Rough figures, taken from calculations and perturbed at random.

Density functional theory with approximate DFT-r2SCAN puts the change in band lineup (In0.5Al0.5As minus In0.5Ga0.5As) for Sc substituting for Al, Ga or In at the In0.5Al0.5As/In0.5Ga0.5As(001) interface (1.44×10¹⁴ cm⁻²) at about 0.03 eV.
The pairing energy (neutral pair from neutral constituents, positive if bound) obtained with approximate DFT-HSE06 for the C(N)–In(Ga) center in wurtzite GaN is 0.2 eV.
This section concerns the Si0.5Ge0.5/Si(111) heterojunction with Te on an interfacial Ge or Si site (1.95×10¹⁴ cm⁻²) (remark: the alloy is an ordered stand-in), whose ΔE for impurity transfer (bulk Si → bulk Si0.5Ge0.5) in approximate DFT-HSE06 is about 0.05 eV.
We consider the Cd(Ga)–O(P) center in cubic GaP, for which the approximate DFT-HSE06 pairing energy (E_F at the CBM, positive if bound) is 0.48 eV.
If approximate DFT-HSE06 is used for interstitial Ca diffusion in rhombohedral LiTaO3 (q=+2) (remark: In r2SCAN the search met a form with two or more host atoms on other elements' sites, 3.2 eV under the path's top), the resulting migration barrier for 3D percolation is about 4.79 eV.
[approximate DFT-r2SCAN] The energy of the highest-lying transition state in which the impurity atom moves for N migration by the vacancy mechanism in SnO (P4/nmm, tetragonal, on O's site, paired with a vacancy of O, charge +1) is about 1.3 eV.
Next is the Ti(Hf)–Zr(Hf) center in o-HfO2 (Pca2_1, #29), where approximate DFT-HSE06 puts the pairing energy (neutral pair from neutral constituents, positive if bound) at about 0.57 eV.
The table lists the approximate DFT-r2SCAN ΔE relative to the closest pair (lowest found, q = +1, d = 3.98 Å) for the Cl(S)–W(Mo) center in 2H-MoS2 (P6_3/mmc, #194) as about -0.2 eV.
If approximate DFT-HSE06 is used for N substituting for P at the In0.5Al0.5P/In0.5Ga0.5P(001) heterointerface (1.55×10¹⁴ cm⁻²), the resulting energy change on moving the impurity from the interior of In0.5Ga0.5P to the interior of In0.5Al0.5P is about -0.63 eV.
